- F-43m YNiSb(110) on Ia-3 La2O3(110): ML-r2SCAN+rVV10 (remark: this method failed a lab check) work of separation 1.33 J/m²
- Fm-3m VH2(111) on P63/mmc Na3As(10-10), fit 2: ML-r2SCAN+rVV10 (remark: this method failed a lab check) work of separation 0.45 J/m²
- Pm-3m RbHgF3(110) covered by P-3m1 Sc2C(0001): ML-r2SCAN+rVV10 (remark: this method failed a lab check) work of separation 5.11 J/m²
- F-43m GaAs(110) covered by Fm-3m PbSe(111): ML-r2SCAN+rVV10 (remark: this method failed a lab check) work of separation 0.33 J/m²
- I4/mmm Ca4Sb2O(001) covered by I4/mmm Ba2HfS4(110): ML-r2SCAN+rVV10 (remark: this method failed a lab check) work of separation 0.57 J/m²
- C2/m SrBi2O4(100) covered by Fm-3m ThN(110): ML-r2SCAN+rVV10 (remark: this method failed a lab check) work of separation 1.52 J/m²
- Fm-3m HgPo(110) covered by P21/c LaTaO4(100): ML-r2SCAN+rVV10 (remark: this method failed a lab check) work of separation 0.55 J/m²
- Pm-3m RuAl(110) covered by Fm-3m Pt(100): ML-r2SCAN+rVV10 (remark: this method failed a lab check) work of separation 5.19 J/m²
- P-3m1 SrMg2As2(10-11) covered by P6/mmm YSi2(11-20): ML-r2SCAN+rVV10 (remark: this method failed a lab check) work of separation 0.74 J/m²
- P-421m BaS3(100) on Fm-3m Pt(111): ML-r2SCAN+rVV10 (remark: this method failed a lab check) work of separation 1.97 J/m²
- P63/mmc WS2(0001) covered by Pm-3m RbCaF3(110): ML-r2SCAN+rVV10 (remark: this method failed a lab check) work of separation 0.23 J/m²
- P4/nmm BaHfN2(001) covered by P63/mmc CuScO2(10-10): ML-r2SCAN+rVV10 (remark: this method failed a lab check) work of separation 0.59 J/m²
- Cmm2 V2MoO8(010) covered by Fd-3m PrMg2(110): ML-r2SCAN+rVV10 (remark: this method failed a lab check) work of separation 4.22 J/m²
- F-43m AlP(110) covered by Pm-3m ScPt(111): ML-r2SCAN+rVV10 (remark: this method failed a lab check) work of separation 2.06 J/m²
- P4mm BaTiO3(110) on P4/mmm TiAl(101): ML-r2SCAN+rVV10 (remark: this method failed a lab check) work of separation 2.12 J/m²
- I4/mmm Cs2HgO2(001) covered by Fm-3m Au(111): ML-r2SCAN+rVV10 (remark: this method failed a lab check) work of separation 0.42 J/m²